junction between PbGeO3 and CaxPb1−xSnO3 (x = 0.5), coherently strained to (001)-oriented KTaO3 / an ML model of a dielectric-dependent hybrid+SOC (remark: this method failed a lab check) / band offset CBM(Ca0.5Pb0.5SnO3) − CBM(PbGeO3): 2.44 eV
junction between AgNbO3 and BiAlO3, coherently strained to (001)-oriented NdGaO3 / an ML model of a dielectric-dependent hybrid+SOC (remark: this method failed a lab check) / band offset CBM(BiAlO3) − CBM(AgNbO3): 0.37 eV